formula  space group  functional  phonon free energy at 50 K [meV atom⁻¹]
monoclinic KHCo3O2  P21/c  ML-DFT (r2SCAN)  69.4